Estimates for ideal, clean interfaces

Ta5Si3(101) (I4/mcm)/W5Si3(101) (I4/mcm) interface by ML-predicted r²SCAN+rVV10 -> ideal work of separation 5.36 J m⁻²